Surrogate-model predictions for real and hypothetical materials (not simulated directly).

We ran ML-r2SCAN+rVV10 on a niobium disulfide contact to 1L-MoS2 and found that its unrelaxed work of separation is 0.32 J/m².